{"formula": "RbSn₂GeTe₂S₄", "sg": "#5", "case": "(331) slab, from the bulk band edges", "xc": "ML-HSE06", "ionization potential (IP) [eV]": 5.68}
{"formula": "zinc indium sulfide (ZnIn₂S₄)", "sg": "#82", "case": "migration of the S interstitial, path: the easiest", "xc": "ML-HSE06 on a learned potential's paths", "diffusion energy barrier [eV]": 0.77}